ML estimates for known or invented materials (not calculations).

| Formula | Functional | Remark | Interfacial work of separation [J/m^2] |
|---|---|---|---|
| I4/mmm Sr<sub>2</sub>ZnN<sub>2</sub>(110)/P3<sub>2</sub>21 SiO<sub>2</sub>(10-11), coincidence cell 2 | ML-r2SCAN+rVV10 | this method failed a lab check | 2.49 |
| Pm-3m YPt<sub>3</sub>(100)/R-3m Ba<sub>3</sub>Nb<sub>2</sub>O<sub>8</sub>(01-12) | ML-r2SCAN+rVV10 | this method failed a lab check | 1.24 |
| P63/mmc BN(0001) on R-3m Ge4As2Te7(0001) | ML-r2SCAN+rVV10 | this method failed a lab check | 0.29 |
| I-4 Hg<sub>2</sub>GeSe<sub>4</sub>(001)/R-3m KDyS<sub>2</sub>(10-14) | ML-r2SCAN+rVV10 | this method failed a lab check | 0.54 |
| Fm-3m Ir(100) on P-3m1 CaMg2As2(0001) | ML-r2SCAN+rVV10 | this method failed a lab check | 2.47 |
| I4/mcm KInTe<sub>2</sub>(211)/I-42d AgGaSe<sub>2</sub>(110) | ML-r2SCAN+rVV10 | this method failed a lab check | 0.43 |
| Fm-3m Au(111)/Pnma YCuS<sub>2</sub>(100) | ML-r2SCAN+rVV10 | this method failed a lab check | 0.88 |
| P6<sub>3</sub>mc CdS(0001)A/C2/m Sc<sub>2</sub>Ge<sub>2</sub>O<sub>7</sub>(110) | ML-r2SCAN+rVV10 | this method failed a lab check | 0.63 |
| I4<sub>1</sub>/a CaZnF<sub>4</sub>(101)/P4/nmm PbBrF(001), coincidence cell 2 | ML-r2SCAN+rVV10 | this method failed a lab check | 0.36 |
| P21/c Pt5Se4(001) on Fm-3m CaF2(110) | ML-r2SCAN+rVV10 | this method failed a lab check | 0.35 |
| F-43m GaAs(110)/Ia-3 Lu<sub>2</sub>O<sub>3</sub>(110) | ML-r2SCAN+rVV10 | this method failed a lab check | 0.82 |
| Pm-3m CoAl(110) on I-42d CuGaS2(110) | ML-r2SCAN+rVV10 | this method failed a lab check | 1.68 |
| P4<sub>3</sub>2<sub>1</sub>2 ZnP<sub>2</sub>(001)/I-42d CuGaSe<sub>2</sub>(110) | ML-r2SCAN+rVV10 | this method failed a lab check | 0.65 |
| P42/nmc ZrO2(001) on I4/mmm Ca2ZnN2(110), fit 2 | ML-r2SCAN+rVV10 | this method failed a lab check | 1.38 |
| Fm-3m NiSi<sub>2</sub>(111)/Fm-3m Pd(111) | ML-r2SCAN+rVV10 | this method failed a lab check | 3.99 |
| P42/ncm AuBr(001) on R-3m Ba3P2O8(0001) | ML-r2SCAN+rVV10 | this method failed a lab check | 0.25 |
| I4<sub>1</sub>/amd Sn(100)/I4/mmm In(101) | ML-r2SCAN+rVV10 | this method failed a lab check | 0.95 |
| Fddd TiSi<sub>2</sub>(001)/Fm-3m Cu(110), coincidence cell 2 | ML-r2SCAN+rVV10 | this method failed a lab check | 3.21 |
| I4/mcm Co<sub>2</sub>B(101)/P3m1 CuScS<sub>2</sub>(11-20) | ML-r2SCAN+rVV10 | this method failed a lab check | 2.01 |
| Pbcn Mo<sub>2</sub>C(010)/I-43d Y<sub>2</sub>C<sub>3</sub>(110), coincidence cell 2 | ML-r2SCAN+rVV10 | this method failed a lab check | 3.31 |
| R-3m LiPb(11-20)/P6/mmm LaZn<sub>5</sub>(10-10) | ML-r2SCAN+rVV10 | this method failed a lab check | 1.58 |
| P-6m2 TaN(11-20)/P4<sub>1</sub>2<sub>1</sub>2 MgAs<sub>4</sub>(100) | ML-r2SCAN+rVV10 | this method failed a lab check | 2.03 |
| F-43m GaAs(111)B/P6<sub>3</sub>/mmc MoSe<sub>2</sub>(0001) | ML-r2SCAN+rVV10 | this method failed a lab check | 0.39 |
| Pm-3n V<sub>3</sub>Sb(110)/Fm-3m ScAs(100) | ML-r2SCAN+rVV10 | this method failed a lab check | 3.21 |